| compound | symmetry | functional | absorptive part of the interband relative permittivity at 0.75 eV |
|---|---|---|---|
| La2Pd6GeC | #156 | ML-r2SCAN | 34.8 |